ML-r2SCAN+rVV10 with HSE06 band edges predicts that silver(111) [Fm-3m] on top of BBO(11-20) [R3c] (remark: this method failed a lab check) has an electron barrier of 3.03 eV.
ML-r2SCAN+rVV10 with HSE06 band edges predicts that Nb5Se4(110) [I4/m] on top of hafnium oxide (101) [P42/nmc] (remark: this method failed a lab check) has an electron barrier of 1.87 eV.
ML-r2SCAN+rVV10 with HSE06 band edges predicts that Pm-3m HoMg(110) on Cmce P(010) (remark: this method failed a lab check; 4f levels left out) has an electron barrier of 0.24 eV.
ML-r2SCAN+rVV10 with HSE06 band edges gives ZrW2(111) [Fd-3m] on top of rubidium hexachloroplumbate (111) [Fm-3m] (remark: this method failed a lab check) an electron barrier of -0.47 eV.
ML-r2SCAN+rVV10 with HSE06 band edges predicts that P21/m MoTe2(001) on P63/mmc Sc2O2S(0001) (remark: this method failed a lab check) has an electron barrier of 2.12 eV.
ML-r2SCAN+rVV10 with HSE06 band edges predicts that rhodium(110) [Fm-3m] on top of aluminum antimonide (110) [F-43m] (remark: this method failed a lab check) has an electron barrier of 1.01 eV.
ML-r2SCAN+rVV10 with HSE06 band edges gives chromium(110) [Im-3m] on top of antimony trisulfide (101) [Pnma] (remark: this method failed a lab check) an electron barrier of 0.91 eV.
ML-r2SCAN+rVV10 with HSE06 band edges gives Pm-3m LaPd3(100) on C2/c Li3TaO4(001) (remark: this method failed a lab check) an electron barrier of 1.99 eV.
ML-r2SCAN+rVV10 with HSE06 band edges predicts that Hf2Ge(112) [I4/mcm] on top of Sr3P2O8(0001) [R-3m] (remark: this method failed a lab check) has an electron barrier of 2.31 eV.
ML-r2SCAN+rVV10 with HSE06 band edges predicts that Ti2InN(0001) [P63/mmc] on top of strontium disulfide (001) [I4/mcm], lattice match 3 (remark: this method failed a lab check) has an electron barrier of 1.54 eV.
ML-r2SCAN+rVV10 with HSE06 band edges predicts that copper dialuminide (101) [I4/mcm] on top of potassium cuprate(III) (010) [Cmcm] (remark: this method failed a lab check) has an electron barrier of 1.43 eV.
ML-r2SCAN+rVV10 with HSE06 band edges predicts that tantalum(100) [Im-3m] on top of CuNbO3(110) [C2/m] (remark: this method failed a lab check) has an electron barrier of 0.48 eV.
ML-r2SCAN+rVV10 with HSE06 band edges gives niobium diselenide (0001) [P63/mmc] on top of magnesium sulfide (100) [Fm-3m], lattice match 2 (remark: this method failed a lab check) an electron barrier of 3.33 eV.
ML-r2SCAN+rVV10 with HSE06 band edges predicts that magnesium(0001) [P63/mmc] on top of boron phosphate (100) [I-4] (remark: this method failed a lab check) has an electron barrier of 2.25 eV.
ML-r2SCAN+rVV10 with HSE06 band edges gives platinum digermanide (010) [Pnnm] on top of aluminum arsenide (110) [F-43m] (remark: this method failed a lab check) an electron barrier of 1.06 eV.
ML-r2SCAN+rVV10 with HSE06 band edges gives gold(100) [Fm-3m] on top of cesium lead fluoride (110) [Pm-3m] (remark: this method failed a lab check) an electron barrier of 2.03 eV.